Surrogate-model predictions

compound, space group, system, theory, remark, result
InGaZnO4, P2/m, "complex of a germanium atom occupying a zinc site and zinc in place of one gallium atom, an ordered alloy", estimated HSE06, -, energy gain upon Ge_Zn(+2) + Zn_Ga(-1) → Ge_Zn–Zn_Ga(+1) 0.79 eV
sphalerite-type CdTe, -, nearest-neighbour configuration of Li occupying one Cd site and Fe on the Cd sublattice, ML-estimated HSE06, -, binding energy associated with Fe_Cd(0) + Li_Cd(-1) → Fe_Cd–Li_Cd(-1) 0.02 eV
Si2N2O, Cmc21, As on Si's site next to S on N's site, estimated HSE06, -, reaction energy gain for As_Si(+1) + S_N(+1) → As_Si–S_N(+2) -0.89 eV
HfO2, Pca21, one Lu atom in place of a host Hf atom immediately neighbouring a single Zr atom replacing Hf, surrogate HSE06, -, neutral binding energy -0.01 eV
wurtzite GaN, -, first-neighbour pair formed by an interstitial H atom and Ti on the Ga sublattice, ML-predicted HSE06, -, binding energy for E_F pinned at the conduction band's bottom 0.96 eV
alpha-CaF2, -, substitutional Ag on the Ca site adjacent to a single Ga atom replacing Ca, surrogate HSE06, shallow levels aren't counted, +2/+1 transition level relative to the CBM (downward) 8.57 eV
bulk 2H-MoS2, -, Ta on Mo's site next to W on Mo's site, ML-estimated HSE06, -, binding energy (positive if they attract) (between neutral defects) -0.13 eV
wurtzite BeO, -, In on interstitial sites with charge +3, surrogate r2SCAN, -, activation energy for migration 1.82 eV
diamond (C), -, Sn at a C site beside Si in place of one C atom, ML-predicted HSE06, -, neutral binding energy -3.18 eV
zinc-blende GaAs, F-43m, Cu on Ga's site next to Mo on Ga's site, ML-HSE06, -, binding energy for all-neutral constituents 1.39 eV
HfZrO4, Pc, "interstitial Sc atom with charge +3, ordered ferroelectric", ML-r2SCAN, -, activation energy for migration 2.44 eV
α-quartz SiO2, -, potassium atom at an interstitial site beside rhenium substituting for silicon, estimated HSE06, shallow levels aren't counted, location of ε(+2/+1) above the valence band edge 3.17 eV
4H-SiC, -, Cl atom occupying a C site next to Y in place of one C atom, estimated HSE06, -, association energy for Cl_C(-1) + Y_C(-1) → Cl_C–Y_C(-2) 0.43 eV
zinc-blende GaP, -, +3 state of vacancy-mediated As_P (V_P partner), surrogate r2SCAN, -, rate-limiting migration barrier 2.32 eV
hexagonal lanthanum(III) oxide, -, defect pair of a nitrogen-on-oxygen substitution and a vanadium interstitial defect, ML-predicted HSE06, -, "complex binding energy (N_O[-1] + vanadium_i[0] ⇌ (N_O–vanadium_i)[-1], energy released on pairing) 0.44 eV"
β-Ga2O3, -, complex of iron on the gallium site and a potassium atom at an interstitial site, surrogate HSE06, -, binding energy (positive if they attract) (Fermi level at mid-gap) 0.1 eV
wurtzite AlN, -, Ti at a site normally held by Al directly beside P occupying one N site, ML-predicted HSE06, -, fixed-charge binding energy (q = +2) -0.34 eV
α-quartz GeO2, -, nearest-neighbour pair of one Fe atom in an interstitial position and the Ti-on-Ge substitution, estimated HSE06, -, "binding energy, neutral complex from neutral partners 0.22 eV"
Ir, -, "He in interstitial configuration, fcc", ML-r2SCAN, -, migration barrier 0.37 eV
MgO, Fm-3m, "migration of interstitial Bi, rock-salt, charge +1", ML-r2SCAN, -, activation energy for migration 1.08 eV
zinc-blende SiGe, F-43m, "one Y atom in place of a host Ge atom as a nearest neighbour of the P_Si substitutional defect, an ordered alloy", surrogate HSE06, -, pair binding energy for a Fermi level at the conduction band's bottom 0.91 eV
bulk 2H-WS2, -, nearest-neighbour configuration of C substituting for W and Zn substituting for W, ML-predicted HSE06, -, association energy for C_W(0) + Zn_W(0) → C_W–Zn_W(0) 0.8 eV
silicon, -, "extra, interstitial N atom beside B on the Si site", surrogate HSE06, -, fixed-charge binding energy for B_Si(-1) + N_i(+1) → B_Si–N_i(0) 1.24 eV
"In0.5Ga0.5As, with In and Ga in alternate (001) planes (the real alloy is mostly random)", -, Ti on Ga's site next to interstitial H, ML-HSE06, -, binding energy in the neutral charge state 0.08 eV